- Y<sub>2</sub>Mg<sub>4</sub>NiCu (Amm2): ML-r2SCAN unscreened plasma energy of free electrons 3.67 eV
- Ir<sub>2</sub>Ga<sub>3</sub> (P-3m1): ML-r2SCAN unscreened plasma energy of free electrons 5.88 eV
- Ba2PdZnFe4 (Amm2): ML-r2SCAN unscreened plasma energy of free electrons 2.43 eV
- Mn<sub>3</sub>Al<sub>10</sub> (Pm-3): ML-r2SCAN unscreened plasma energy of free electrons 2.01 eV
- CaZn<sub>11</sub>W (C2/m): ML-r2SCAN unscreened plasma energy of free electrons 3.80 eV
- CaRh5Al4 (P4/mmm): ML-r2SCAN unscreened plasma energy of free electrons 4.32 eV
- Ba<sub>6</sub>Be<sub>3</sub>TcGe<sub>3</sub>Au<sub>21</sub> (P-4m2): ML-r2SCAN unscreened plasma energy of free electrons 2.98 eV
- Ti8Ge2C3O3 (P-3m1): ML-r2SCAN unscreened plasma energy of free electrons 2.90 eV
- Fe<sub>2</sub>ZrGe (Fm-3m): ML-r2SCAN unscreened plasma energy of free electrons 2.88 eV
- Sc<sub>2</sub>HfTiAs<sub>4</sub> (P2/m): ML-r2SCAN unscreened plasma energy of free electrons 4.07 eV
- Ga<sub>4</sub>CuNiRu<sub>5</sub>Pt<sub>7</sub> (Pm): ML-r2SCAN unscreened plasma energy of free electrons 3.47 eV
- B<sub>3</sub>ZnZr<sub>4</sub> (R-3m): ML-r2SCAN unscreened plasma energy of free electrons 3.06 eV
- Sc2Rh2Au (P4/mbm): ML-r2SCAN unscreened plasma energy of free electrons 3.79 eV
- Hf<sub>3</sub>NbAl<sub>2</sub> (P4/mmm): ML-r2SCAN unscreened plasma energy of free electrons 3.87 eV
- Zr<sub>2</sub>V<sub>3</sub>Fe (P6<sub>3</sub>/mmc): ML-r2SCAN unscreened plasma energy of free electrons 2.76 eV
- Mg<sub>5</sub>B<sub>6</sub>Ga (Immm): ML-r2SCAN unscreened plasma energy of free electrons 5.52 eV
- ScZr<sub>3</sub>Ni<sub>8</sub> (R3m): ML-r2SCAN unscreened plasma energy of free electrons 2.82 eV
- Ba<sub>2</sub>Al<sub>3</sub>GaAg<sub>2</sub>Au<sub>16</sub> (Pmmn): ML-r2SCAN unscreened plasma energy of free electrons 4.47 eV
- Y3Zr2Pd (P4/mmm): ML-r2SCAN unscreened plasma energy of free electrons 3.25 eV
- Y3Pd4Zn2 (C2/m): ML-r2SCAN unscreened plasma energy of free electrons 4.07 eV
- Al5PdAu4 (P4/mmm): ML-r2SCAN unscreened plasma energy of free electrons 7.58 eV
- CaSn<sub>3</sub>N<sub>4</sub> (Cmmm): ML-r2SCAN unscreened plasma energy of free electrons 4.27 eV
- Y<sub>2</sub>Zn<sub>3</sub>Ge (Pmm2): ML-r2SCAN unscreened plasma energy of free electrons 4.32 eV